crystal	symmetry	theory	formation energy [eV/atom]
Cs<sub>4</sub>O<sub>6</sub>Se	#167	ML-r²SCAN	-1.2
Ag<sub>2</sub>LiS<sub>4</sub>Sb	#82	ML-HSE06	-0.5
In<sub>2</sub>Se<sub>6</sub>Tl<sub>3</sub>U	#12	ML-r2SCAN+rVV10	-0.8
Mg<sub>2</sub>NZr<sub>4</sub>	#141	ML-r²SCAN	-0.6